Calculated results with some random noise added

| formula | space group | system | method | remark | result |
|---|---|---|---|---|---|
| hexagonal lanthana | P-3m1, no. 164 | N substitutional on O | approximate HSE06 | the host may rearrange around N_O(+7); N_O(+7) may not be converged; the host may rearrange around N_O(+5); N_O(+5) may not be converged | transition level above valence band (+7/+5) 0.51 eV |
| alpha-aluminum oxide | R-3c, no. 167 | complex formed by a Mg substitutional on Al and an O vacancy defect | approximate HSE06 | - | transition level above valence band (0/-1) 4.71 eV |
| m-hafnia | - | complex formed by a W substitutional on Hf and interstitial O | approximate HSE06 | W_Hf–O_i(+2) is lower with its parts further apart | transition level above valence band (+3/+2) 0.63 eV |
| rhombohedral LAO | R-3c, no. 167 | complex formed by a N substitutional on O and a La vacancy defect | approximate HSE06 | - | transition level above valence band (+1/-3) 2.35 eV |
| β-Ga2O3 | C2/m | Fe on Ga's site next to Ge on Ga's site | approximate HSE06 | - | transition level above valence band (+2/+1) 0.21 eV |
| HfZrO<sub>4</sub> (HZO) | Pc, no. 7 | oxygen divacancy, an ordered alloy | approximate HSE06 | - | transition level above valence band (+4/+2) 3.94 eV |
| HfSiO<sub>4</sub> (hafnium silicate) | I4<sub>1</sub>/amd, no. 141 | complex formed by an Al substitutional on Si and a N substitutional on O | approximate HSE06 | the host may rearrange around Al_Si–N_O(+2) | transition level above valence band (+2/-1) 1.52 eV |
| 2H-tungsten diselenide | - | complex formed by a N substitutional on Se and a P substitutional on Se | approximate HSE06 | - | transition level above valence band (0/-1) 0.45 eV |
| cubic yttria | Ia-3, no. 206 | complex formed by a Hf substitutional on Y and a N substitutional on O | approximate HSE06 | - | transition level above valence band (0/-1) 5.34 eV |
| monoclinic zirconium dioxide | - | complex formed by a Si substitutional on Zr and a Ta substitutional on Zr | approximate HSE06 | - | transition level above valence band (+1/-1) 4.85 eV |
| h-BN | P63/mmc | N on B's site | approximate HSE06 | the host may rearrange around N_B(-1) | transition level above valence band (0/-1) 5.37 eV |
| cubic Sc2O3 | Ia-3 | Al on Sc's site next to a vacancy of O | approximate HSE06 | at or just beyond a band edge in HSE06 | transition level above valence band (-1/-2) 5.24 eV |
| InGaZnO<sub>4</sub> (IGZO) | P2/m, no. 10 | complex formed by a Li substitutional on Zn and a N substitutional on O, an ordered alloy | approximate HSE06 | - | transition level above valence band (-1/-2) 2.57 eV |
| wurtzite beryllium oxide | P6<sub>3</sub>mc, no. 186 | Li substitutional on Be | approximate HSE06 | - | transition level above valence band (+1/0) -0.05 eV |
| c-silicon | - | complex formed by a lattice vacancy and F in an interstitial position | approximate HSE06 | - | transition level above valence band (0/-1) 1.04 eV |
| rutile GeO2 | P42/mnm | Ga on Ge's site next to a vacancy of O | approximate HSE06 | - | transition level above valence band (+1/-1) 2.94 eV |